# ML estimates (not calculations)

| Formula | Symmetry | Case | Method | Remark | Result |
|---|---|---|---|---|---|
| amorphous Mg47Sb33Al20 oxide | - | - | ML-r2SCAN meta-GGA | a learned potential made the glass | static k value 12 |
| NaSbO3/LaAlO3 heterojunction, (001) orientation, at the in-plane lattice constant of KTaO3 | - | - | an ML model of a dielectric-dependent hybrid+SOC | this method failed a lab check | conduction band offset ΔEc (positive if lower in NaSbO3) 3.0 eV |
| amorphous Si92Y8 oxynitride with 37% N | - | - | an ML model of a learned potential | - | density 2.8 g cm⁻³ |
| rhombohedral Ba2BrF3 | R-3m | - | ML-r2SCAN+rVV10 | - | electron band mass 0.6 mₑ |
| a-Si0.24Te0.21Se0.55 | - | - | an ML model of a learned potential | - | density 3.7 g cm⁻³ |
| tetragonal Zr2Bi | I4/mmm | (110) face | ML-r2SCAN+rVV10 | - | workfunction 3.8 eV |
| CaV2Fe2CoPbO12 | Pmn21 | - | ML-r2SCAN meta-GGA | - | estimated Eg 0.7 eV |
| Zr0.7Er0.3O1.85/GaN gate stack | - | - | ML-r2SCAN with hybrid band edges | a learned potential made the glass; this method failed a lab check; 4f levels left out | conduction-edge offset (Zr0.7Er0.3O1.85 minus GaN) 1.4 eV |